Q: What does ML-r2SCAN give for Na4Cd2Si3O10 in C2/c?
A: The high-frequency dielectric constant ε∞ (r2SCAN) is 2.73.

Q: What does ML-HSE06 give for HgRb6S4 in P63mc?
A: The high-frequency relative permittivity is 3.54.

Task: estimate the ML-HSE06, on the structure from r2SCAN+U result for Fe2Ga2GdO15Sc5 in Cc.
Answer: high-frequency relative permittivity 4.19

Task: estimate the ML-HSE06 result for CuMnO3 in Pnma.
Answer: high-frequency relative permittivity 7.77